ML-HSE06 predicts that the (152) face of ZnSiS (Imm2, no. 44) (from the bulk band edges) has a valence band maximum below the vacuum level of 5.6 eV. ML-r2SCAN predicts that the (10-1) surface of La2AgC2 (C2/c) has a vacuum work function of 2.6 eV.